Machine-learning estimates, not calculations

{"compound": "I-4 Ti3Ge(101) on P6/mmm HfB2(11-20)", "method": "surrogate r²SCAN+rVV10", "ideal work of separation (W_sep) [J m-2]": 4.26}
{"compound": "C49 ZrSi2(021) with a trigonal Sb2Te(0001) overlayer", "method": "surrogate r²SCAN+rVV10", "ideal work of separation (W_sep) [J m-2]": 0.81}
{"compound": "Pm-3n Mo3Si(100) on Fm-3m LaP(100)", "method": "surrogate r²SCAN+rVV10", "remark": "this method failed a lab check: work of separation", "ideal work of separation (W_sep) [J m-2]": 2.05}
{"compound": "cubic CsF(110) with a fcc Rh(111) overlayer", "method": "surrogate r²SCAN+rVV10", "remark": "this method failed a lab check: work of separation", "ideal work of separation (W_sep) [J m-2]": 0.58}
{"compound": "P213 RuSi(100) on F-43m ScPtSb(110)", "method": "surrogate r²SCAN+rVV10", "ideal work of separation (W_sep) [J m-2]": 2.58}
{"compound": "monoclinic Cu2SnS3(010) with a cubic BaF2(110) overlayer", "method": "surrogate r²SCAN+rVV10", "ideal work of separation (W_sep) [J m-2]": 0.61}
{"compound": "cubic LiCl(100) with a zinc-blende ZnTe(110) overlayer", "method": "surrogate r²SCAN+rVV10", "ideal work of separation (W_sep) [J m-2]": 0.19}
{"compound": "cubic KBr(100) with an orthorhombic Ta5B6(010) overlayer", "method": "surrogate r²SCAN+rVV10", "remark": "this method failed a lab check: work of separation", "ideal work of separation (W_sep) [J m-2]": 0.46}
{"compound": "hexagonal Sm(0001) with a hexagonal Hf(0001) overlayer", "method": "surrogate r²SCAN+rVV10", "ideal work of separation (W_sep) [J m-2]": 2.83}
{"compound": "I4/mmm MoSi2(110) on Pnnm InS(100)", "method": "surrogate r²SCAN+rVV10", "remark": "this method failed a lab check: work of separation", "ideal work of separation (W_sep) [J m-2]": 1.16}
{"compound": "orthorhombic ScGe(111) with an orthorhombic Cu3Ge(001) overlayer", "method": "surrogate r²SCAN+rVV10", "ideal work of separation (W_sep) [J m-2]": 2.04}
{"compound": "L12 Ni3Si(110) with a tetragonal Mo3B2(201) overlayer", "method": "surrogate r²SCAN+rVV10", "ideal work of separation (W_sep) [J m-2]": 5.12}
{"compound": "Pm-3m TiTc(110) on P4/mmm FePt(001)", "method": "surrogate r²SCAN+rVV10", "ideal work of separation (W_sep) [J m-2]": 5.06}
{"compound": "Be(0001)/Y2SiO5(001)", "method": "surrogate r²SCAN+rVV10", "remark": "this method failed a lab check: a work of adhesion's change between two substrates", "separation work [J m-2]": 1.09}
{"compound": "bcc Li(110) with an orthorhombic W2C(111) overlayer", "method": "surrogate r²SCAN+rVV10", "ideal work of separation (W_sep) [J m-2]": 2.68}
{"compound": "rhombohedral Pd20Te7(11-20) with a cubic MgPd(110) overlayer", "method": "surrogate r²SCAN+rVV10", "ideal work of separation (W_sep) [J m-2]": 2.33}